| formula | space group | method | interband ε2 (1.25 eV) |
|---|---|---|---|
| Ti4InC3 | P63/mmc | ML-r²SCAN | 24.3 |
| rhombohedral La2Ir5Zn2 | R-3m, rhombohedral | ML-r²SCAN | 50.2 |
| cubic YCu4Al | F-43m, cubic | ML-r²SCAN | 60 |
| tetragonal CaZn2Sn2 | I4/mmm, tetragonal | ML-r²SCAN | 19.2 |
| tetragonal ScPd6As | P4/mmm, tetragonal | ML-r²SCAN | 31.2 |
| tetragonal AuGa | P4/nmm, tetragonal | ML-r²SCAN | 40.4 |
| cubic Co2NbMn | Fm-3m, cubic | ML-r²SCAN | 13.7 |
| orthorhombic Ca2Co5Ge4 | Fmmm, orthorhombic | ML-r²SCAN | 23.5 |
| orthorhombic Rh3AgAu2 | Cmmm, orthorhombic | ML-r²SCAN | 44.8 |
| rhombohedral Sr3TiTa3N8 | R-3m, rhombohedral | ML-r²SCAN | 0.78 |
| Ag2InFe | P4mm | ML-r²SCAN | 29.8 |
| monoclinic ScSn2Au2 | C2/m, monoclinic | ML-r²SCAN | 38.6 |
| Nb4C3 | Cmmm | ML-r²SCAN | 29.9 |
| orthorhombic MgPb3Al | Cmcm, orthorhombic | ML-r²SCAN | 41.2 |
| orthorhombic MgNiPd | Fddd, orthorhombic | ML-r²SCAN | 29.8 |
| TiAl5Ag12Pd12 | P4/mmm | ML-r²SCAN | 28.6 |
| tetragonal Y2Rh5SiB2 | P4/mbm, tetragonal | ML-r²SCAN | 22.5 |
| cubic Au2CoIr | Fm-3m, cubic | ML-r²SCAN | 41.1 |
| cubic Zn2In | Fd-3m, cubic | ML-r²SCAN | 41.6 |
| tetragonal LaAgInGe2 | I-4m2, tetragonal | ML-r²SCAN | 24.3 |
| orthorhombic Sc2Pt4AlSn | Amm2, orthorhombic | ML-r²SCAN | 23.6 |
| monoclinic PtRhTe4 | P2/m, monoclinic | ML-r2SCAN+rVV10 | 31.1 |
| monoclinic Y3RhIn2 | C2/c, monoclinic | ML-r²SCAN | 25.9 |
| MgTi5Co4 | P4/mmm | ML-r²SCAN | 21.2 |
| tetragonal TiNi2Sc | P4/mmm, tetragonal | ML-r²SCAN | 15.0 |
| tetragonal Nb2Ag9Cu | P4/mmm, tetragonal | ML-r²SCAN | 35.7 |
| hexagonal LaCo2 | P6/mmm, hexagonal | ML-r²SCAN | 28.9 |
| hexagonal YPt6P4 | P-6m2, hexagonal | ML-r²SCAN | 23.5 |
| monoclinic Lu3ScTl3Ga4W | C2, monoclinic | ML-r²SCAN | 34.8 |
| BaSc4Al5 | P42/n | ML-r²SCAN | 29.5 |
| orthorhombic Ti3CoP7 | Cmcm, orthorhombic | ML-r²SCAN | 23.4 |
| trigonal Sr2ZnGa7Pt2Au3 | P-3m1, trigonal | ML-r²SCAN | 26.8 |